Output of a DFT surrogate for real and hypothetical materials (not simulated directly):

ML-r2SCAN+rVV10 with HSE06 band edges predicts that YIr$_{2}$(110) on a ScPdSb(110) substrate (remark: this method failed a lab check) has a φ$_{Bn}$ of 0.49 eV.

ML-r2SCAN+rVV10 with HSE06 band edges predicts that P-6m2 WN(0001) on P-4m2 AlGaAs2(100) [zincblende (110)] (remark: this method failed a lab check) has a φ$_{Bn}$ of 0.61 eV.

ML-r2SCAN+rVV10 with HSE06 band edges gives LaB$_{6}$(111) on a LiO(0001) substrate (remark: this method failed a lab check) a φ$_{Bn}$ of 2.83 eV.

ML-r2SCAN+rVV10 with HSE06 band edges predicts that PdCoO$_{2}$(01-12) on an InN(10-10) substrate (remark: this method failed a lab check) has a φ$_{Bn}$ of -0.57 eV.

ML-r2SCAN+rVV10 with HSE06 band edges predicts that Cu$_{2}$GeTe$_{3}$(121) on an InGaAs$_{2}$(100) [zincblende (110)] substrate (remark: this method failed a lab check) has a φ$_{Bn}$ of 0.18 eV.

ML-r2SCAN+rVV10 with HSE06 band edges predicts that hexagonal Co(10-10) on an UN$_{2}$(110) substrate (remark: this method failed a lab check) has a φ$_{Bn}$ of 0.27 eV.

ML-r2SCAN+rVV10 with HSE06 band edges predicts that Pmn21 WTe2(001) on P-43m Cu3NbS4(110) (remark: this method failed a lab check) has a φ$_{Bn}$ of 1.87 eV.

ML-r2SCAN+rVV10 with HSE06 band edges predicts that YbHg(100) on a SrSi$_{6}$N$_{8}$(100) substrate (remark: this method failed a lab check) has a φ$_{Bn}$ of 1.62 eV.

ML-r2SCAN+rVV10 with HSE06 band edges predicts that Au(111) on an AgCoO$_{2}$(10-10) substrate (remark: this method failed a lab check) has a φ$_{Bn}$ of 1.22 eV.

ML-r2SCAN+rVV10 with HSE06 band edges gives Ti$_{2}$GaC(0001) on a SnSe$_{2}$(0001) substrate (remark: this method failed a lab check) a φ$_{Bn}$ of 0.27 eV.

ML-r2SCAN+rVV10 with HSE06 band edges predicts that IrSi(010) on a Sb$_{2}$Te$_{2}$Se(0001) substrate (remark: this method failed a lab check) has a φ$_{Bn}$ of -0.23 eV.

ML-r2SCAN+rVV10 with HSE06 band edges gives MoSi$_{2}$(101) on an AlGaAs$_{2}$(100) [zincblende (110)] substrate (remark: this method failed a lab check) a φ$_{Bn}$ of 0.69 eV.

ML-r2SCAN+rVV10 with HSE06 band edges gives Pnma NiGe(001) on P-4m2 AlInAs2(100) [zincblende (110)] (remark: this method failed a lab check) a φ$_{Bn}$ of 0.69 eV.

ML-r2SCAN+rVV10 with HSE06 band edges predicts that WSi$_{2}$(110) on a RbHoO$_{2}$(10-14) substrate (remark: this method failed a lab check; 4f levels left out) has a φ$_{Bn}$ of 1.79 eV.

ML-r2SCAN+rVV10 with HSE06 band edges gives Tb(10-10) on a Zn$_{2}$SnO$_{4}$(001) [spinel (100)] substrate (remark: this method failed a lab check; 4f levels left out) a φ$_{Bn}$ of -0.22 eV.

ML-r2SCAN+rVV10 with HSE06 band edges predicts that TmIn$_{3}$(100) on a CsGeI$_{3}$(11-20) substrate (remark: this method failed a lab check; 4f levels left out) has a φ$_{Bn}$ of 0.51 eV.